A fitted model's guesses for materials that may not exist (not simulated directly):

1. MgCu$_5$Sn$_2$ (P4/mmm, No. 123): ML-r2SCAN meta-GGA interband ε2 (2 eV) 28.1
2. NbO(NO$_4$) (P4/n, No. 85): ML-r2SCAN meta-GGA electron polaron mass 4.7 m_e
3. Zr$_3$Co (Cmmm, No. 65): ML-r2SCAN meta-GGA states at the Fermi level 1.01 per eV per atom
4. In$_2$PuBr$_4$F$_2$ (C2/m, No. 12): ML-r2SCAN+rVV10 shifted to the HSE06 gap refractive index at long wavelengths 2.13